Machine-learning estimates, not calculations

Cr$_{3}$Si(110)/Au(110) stack
functional: ML-predicted r2SCAN+rVV10
separation work: 3.82 J/m²

P42/mnm MoO2(001) on P4132 Nb3Al2C(100)
functional: ML-predicted r2SCAN+rVV10
separation work: 3.21 J/m²

AgIn$_{5}$Se$_{8}$(001)/Te(10-10) stack
functional: ML-predicted r2SCAN+rVV10
separation work: 0.26 J/m²

Mo$_{5}$Si$_{3}$(100)/ZrGeO$_{4}$(001) stack
functional: ML-predicted r2SCAN+rVV10
remark: this method failed a lab check: work of separation
separation work: 1.6 J/m²